{"formula": "tetragonal CaNi2Rh6O12", "sg": "P4/mmm", "case": "at 300 K", "xc": "ML-DFT (r2SCAN)", "phononic part of the thermal conductivity [W/(m K)]": 14}